Na₃ZrBr₇ (P1, no. 1) was studied in ML-r2SCAN+U shifted to the HSE06 gap, where its Δn(589 nm) equals 0.0146.
GdY2Nb2B6 (P-6m2) was studied in ML-r2SCAN, where its unscreened Drude plasma frequency ħω_p equals 3.10 eV.